Machine-learning estimates for materials that may not exist (not calculations):

When Mg2SeS (P-4m2) (at 300 K) is calculated with ML-r2SCAN meta-GGA, the lattice contribution to thermal conductivity in the isotopically pure limit is 22.5 W/mK.
We ran ML-r²SCAN+rVV10 on ordered Mg₀.₅Zn₀.₅Se (No. 33) (temperature: 300) and found that its isotopically pure average lattice thermal conductivity at 300 K (r2SCAN, BTE) is 11.0 W/mK.